Machine-learning estimates, not calculations

ML-estimated HSE06 gives Hf on Si's site next to interstitial Cu in hafnon, HfSiO4 a fixed-charge binding energy for Hf_Si(0) + Cu_i(+3) → Hf_Si–Cu_i(+3) of 0.51 eV.